## Ni3N(0001) deposited on MgSb2O6(001)
ML-r²SCAN+rVV10 with HSE06 band edges results
remark: this method failed a lab check
electron barrier: 0.63 eV

## Co2B(101) deposited on BeSe(110)
ML-r²SCAN+rVV10 with HSE06 band edges results
remark: this method failed a lab check
electron barrier: 1.62 eV

## SrSn(111) deposited on P(010)
ML-r²SCAN+rVV10 with HSE06 band edges results
remark: this method failed a lab check
electron barrier: 0.16 eV

## FePd(100) deposited on Rb2ZnCl4(001)
ML-r²SCAN+rVV10 with HSE06 band edges results
remark: this method failed a lab check
electron barrier: 1.44 eV

## LaSn3(111) deposited on CaMoO4(001)
ML-r²SCAN+rVV10 with HSE06 band edges results
remark: this method failed a lab check
electron barrier: 0.36 eV

## Fm-3m Cu(110) on Fm-3m AgCl(100)
ML-r²SCAN+rVV10 with HSE06 band edges results
remark: this method failed a lab check
electron barrier: 0.87 eV

## Cu(111) deposited on YNiBi(110)
ML-r²SCAN+rVV10 with HSE06 band edges results
remark: this method failed a lab check
electron barrier: 0.14 eV

## VN(100) deposited on IrAs3(100)
ML-r²SCAN+rVV10 with HSE06 band edges results
remark: this method failed a lab check
electron barrier: 1.03 eV

## I4/mmm In(101) on I41/a CaMoO4(001)
ML-r²SCAN+rVV10 with HSE06 band edges results
remark: this method failed a lab check
electron barrier: 0.42 eV

## Hf3Te2(001) deposited on GaP(100)
ML-r²SCAN+rVV10 with HSE06 band edges results
remark: this method failed a lab check
electron barrier: 1.73 eV

## Pm-3m SrHg(100) on P-3m1 CaMg2Sb2(0001), fit 3
ML-r²SCAN+rVV10 with HSE06 band edges results
remark: this method failed a lab check
electron barrier: 0.63 eV

## Cr5B3(001) deposited on ferroelectric orthorhombic ZrO2(100), lattice match 2
ML-r²SCAN+rVV10 with HSE06 band edges results
remark: this method failed a lab check
electron barrier: 1.36 eV

## ZrTe2(0001) deposited on Cu2ZnSiS4(010)
ML-r²SCAN+rVV10 with HSE06 band edges results
remark: this method failed a lab check
electron barrier: 1.88 eV

## P-3m1 Co2AlSi2(11-20) on I41/amd ZrSiO4(100)
ML-r²SCAN+rVV10 with HSE06 band edges results
remark: this method failed a lab check
electron barrier: 1.87 eV

## Pt3Si(10-1) deposited on cubic CuI(111)B, lattice match 3
ML-r²SCAN+rVV10 with HSE06 band edges results
remark: this method failed a lab check
electron barrier: 2.00 eV

## NbGa3(001) deposited on CsPbF3(100)
ML-r²SCAN+rVV10 with HSE06 band edges results
remark: this method failed a lab check
electron barrier: 1.35 eV

## NbTe2(10-1) deposited on CdSiAs2(110)
ML-r²SCAN+rVV10 with HSE06 band edges results
remark: this method failed a lab check
electron barrier: 0.93 eV

## Ti2AlC(0001) deposited on Mg4Nb2O9(0001)
ML-r²SCAN+rVV10 with HSE06 band edges results
remark: this method failed a lab check
electron barrier: 0.39 eV

## Ir(111) deposited on hexagonal BN(0001)
ML-r²SCAN+rVV10 with HSE06 band edges results
remark: this method failed a lab check
electron barrier: 3.63 eV

## Pm-3m YPd3(100) on I-42d AgGaS2(110)
ML-r²SCAN+rVV10 with HSE06 band edges results
remark: this method failed a lab check
electron barrier: 0.78 eV

## CaAg(010) deposited on Sb2Te3(0001)
ML-r²SCAN+rVV10 with HSE06 band edges results
remark: this method failed a lab check
electron barrier: -0.32 eV

## NiSb2(101) deposited on Lu2SiO5(11-1)
ML-r²SCAN+rVV10 with HSE06 band edges results
remark: this method failed a lab check
electron barrier: 2.95 eV

## Fe3C(110) deposited on NaTmS2(10-14)
ML-r²SCAN+rVV10 with HSE06 band edges results
remark: this method failed a lab check; 4f levels left out
electron barrier: 0.97 eV

## PtSi(100) deposited on hexagonal MoTe2(0001)
ML-r²SCAN+rVV10 with HSE06 band edges results
remark: this method failed a lab check
electron barrier: 0.43 eV

## WN(0001) deposited on LiNbO2(0001)
ML-r²SCAN+rVV10 with HSE06 band edges results
remark: this method failed a lab check
electron barrier: 2.23 eV

## Sc3InN(100) deposited on Y3Al5O12(110)
ML-r²SCAN+rVV10 with HSE06 band edges results
remark: this method failed a lab check
electron barrier: 1.19 eV

## PdTe(10-11) deposited on cubic La2O3(110)
ML-r²SCAN+rVV10 with HSE06 band edges results
remark: this method failed a lab check
electron barrier: 2.57 eV

## TiN(100) deposited on LiZnN(100)
ML-r²SCAN+rVV10 with HSE06 band edges results
remark: this method failed a lab check
electron barrier: 0.33 eV

## Sm(0001) deposited on AlN(10-10)
ML-r²SCAN+rVV10 with HSE06 band edges results
remark: this method failed a lab check; 4f levels left out
electron barrier: 2.37 eV

## WSi2(001) deposited on ZnSiO3(010)
ML-r²SCAN+rVV10 with HSE06 band edges results
remark: this method failed a lab check
electron barrier: 1.22 eV

## YZn(110) deposited on Ba2TiO4(010)
ML-r²SCAN+rVV10 with HSE06 band edges results
remark: this method failed a lab check
electron barrier: 1.55 eV

## NiAl(110) deposited on TiS2(0001)
ML-r²SCAN+rVV10 with HSE06 band edges results
remark: this method failed a lab check
electron barrier: 0.22 eV